Surrogate-model predictions for materials that may not exist.

- K2RbGd3S6 (Pm), evaluated at temperature T = 300 K: ML-r2SCAN+rVV10 lattice thermal conductivity without isotope scattering 2.75 W/(m K)
- CuLaSe2 (P3m1): ML-r²SCAN κL (avg., isotopically pure, 300 K, r2SCAN-BTE) 2.34 W/(m K)
- Ba2ThSe2S2 (P21/m), at 300 K: ML-r2SCAN+rVV10 lattice thermal conductivity without isotope scattering 2.60 W/(m K)
- Al(SO4)F (C2/c), evaluated at temperature T = 300 K: ML-r2SCAN+U lattice thermal conductivity without isotope scattering 7.9 W/(m K)
- Dy2O2Se (P-3m1), temperature: 300: ML-r²SCAN κL (avg., isotopically pure, 300 K, r2SCAN-BTE) 15.9 W/(m K)
- Ca5Ti4O13 (Cmc21), temperature: 300: ML-r²SCAN κL (avg., isotopically pure, 300 K, r2SCAN-BTE) 2.54 W/(m K)
- nitrogen trifluoride (NF3) (Pnnm): ML-r²SCAN κL (avg., isotopically pure, 300 K, r2SCAN-BTE) 1.79 W/(m K)
- Cd4SiTe6 (Cc): ML-r2SCAN+rVV10 κL (avg., isotopically pure, 300 K, r2SCAN-BTE) 1.11 W/(m K)
- MnFeTi2O6 (C2/c), evaluated at temperature T = 300 K: ML-r2SCAN+U lattice thermal conductivity without isotope scattering 6.2 W/(m K)
- AgBi(SeO4)2 (I-4), evaluated at temperature T = 300 K: ML-r²SCAN lattice thermal conductivity without isotope scattering 1.05 W/(m K)
- Li5Ho6Cu2P5S5 (C2/m), at 300 K: ML-r²SCAN lattice thermal conductivity without isotope scattering 3.6 W/(m K)
- InAgTeSe (P1), temperature: 300: ML-r2SCAN+rVV10 κL (avg., isotopically pure, 300 K, r2SCAN-BTE) 0.77 W/(m K)
- Ba2SiO4 (P21/c), temperature: 300: ML-r²SCAN κL (avg., isotopically pure, 300 K, r2SCAN-BTE) 1.16 W/(m K)
- LaBiO3 (R-3), evaluated at temperature T = 300 K: ML-r2SCAN+rVV10 lattice thermal conductivity without isotope scattering 2.39 W/(m K)
- Ra8Sb4O17 (Cm): ML-r²SCAN κL (avg., isotopically pure, 300 K, r2SCAN-BTE) 0.89 W/(m K)
- Na2FeSi2Pd2Se7 (I-42m), evaluated at temperature T = 300 K: ML-r²SCAN lattice thermal conductivity without isotope scattering 0.68 W/(m K)
- CoNdOS2 (P212121), at 300 K: ML-r²SCAN lattice thermal conductivity without isotope scattering 3.9 W/(m K)
- Cs3KNaMg2H9 (P21/m), at 300 K: ML-r²SCAN lattice thermal conductivity without isotope scattering 1.25 W/(m K)
- Mg3Se2S (Cc): ML-r²SCAN κL (avg., isotopically pure, 300 K, r2SCAN-BTE) 13.7 W/(m K)
- Rb3Ce2UP12S24 (P21/m): ML-r2SCAN+rVV10 κL (avg., isotopically pure, 300 K, r2SCAN-BTE) 0.58 W/(m K)
- CaZn2As2 (P-3m1), at 300 K: ML-r2SCAN+rVV10 lattice thermal conductivity without isotope scattering 5.6 W/(m K)
- Ca2InSbO6 (P21/c): ML-r²SCAN κL (avg., isotopically pure, 300 K, r2SCAN-BTE) 5.2 W/(m K)
- TaNbCu2Cl2O6 (Cc), evaluated at temperature T = 300 K: ML-r²SCAN lattice thermal conductivity without isotope scattering 2.14 W/(m K)
- RhSi3P3 (P21), temperature: 300: ML-r2SCAN+rVV10 κL (avg., isotopically pure, 300 K, r2SCAN-BTE) 31.7 W/(m K)
- Co2Ni4Sn3S4O8 (Pbam), temperature: 300: ML-r²SCAN κL (avg., isotopically pure, 300 K, r2SCAN-BTE) 4.2 W/(m K)
- silicon phosphide (SiP) (C2/m): ML-r2SCAN+D4 κL (avg., isotopically pure, 300 K, r2SCAN-BTE) 43 W/(m K)
- CdGeAsP (I212121), evaluated at temperature T = 300 K: ML-r²SCAN lattice thermal conductivity without isotope scattering 8.6 W/(m K)
- Li2CaHfO4 (I-42m), evaluated at temperature T = 300 K: ML-r²SCAN lattice thermal conductivity without isotope scattering 6.2 W/(m K)
- K17Fe5O16 (P3), evaluated at temperature T = 300 K: ML-r2SCAN+U lattice thermal conductivity without isotope scattering 1.07 W/(m K)
- SrLa2Se4 (I-42d): ML-r²SCAN κL (avg., isotopically pure, 300 K, r2SCAN-BTE) 1.51 W/(m K)
- YH2Cl (P-3m1), evaluated at temperature T = 300 K: ML-r2SCAN+rVV10 lattice thermal conductivity without isotope scattering 10.4 W/(m K)
- SrHfS3 (Pnma), at 300 K: ML-r2SCAN+rVV10 lattice thermal conductivity without isotope scattering 2.33 W/(m K)